However they are worded, all statements below give machine-learned estimates of the named method's results, not calculations or measurements. Some random noise has been added.

At the ML-predicted r2SCAN+rVV10 level, the impurity-modified work of separation for the Ta(110)/bixbyite-type In2O3(110) stack with hydrogen impurities at 9.6e14 cm⁻² between the layers (remark: this method failed a lab check: a work of adhesion's change between two substrates) is 2.4 J m⁻².
Note on the Pb(111)/Nb-terminated NbB2(0001) junction incorporating an amount of manganese equivalent to 0.43 ML (remark: not checked against measurements): relaxed separation energy per unit area with ML-predicted r2SCAN is 2.4 J m⁻².
In the case of the Ru(0001)/Y2SiO5(-111) boundary decorated with 6.6 atoms/nm² of hydrogen (remark: not checked against measurements), the relaxed adhesion energy (work per area to split the interface, minimized over which surface keeps the impurity) from ML-predicted r2SCAN is 0.79 J m⁻².
For RuAl(110) on WC-terminated W2C(110) with 12.5 nitrogen atoms per square nanometre trapped beneath the film (remark: not checked against measurements), the ML-predicted r2SCAN relaxed interfacial work of separation is about 2.39 J m⁻².
Note on the Mo(110)/VB(101) interface after the addition of 14.1 atoms/nm² of manganese (remark: this method has passed no lab check, and failed one on pairs that react): relaxed separation work with ML-predicted r2SCAN+rVV10 is 5.3 J m⁻².
Note that the ML-predicted r2SCAN+rVV10 separation energy per unit area (after relaxation, impurity kept on the side that minimizes the energy) for an overlayer of Bi(0001) on Mo2N(100) with 1.2e15 hydrogen atoms per square centimetre at the buried interface (remark: this method has passed no lab check, and failed one on pairs that react) is about 0.2 J m⁻².
As for TiN(001) on WB(112) with carbon impurities at 2.6e14 cm⁻² between them (remark: not checked against measurements), the impurity-modified work of separation with ML-predicted r2SCAN comes out at 1.1 J m⁻².
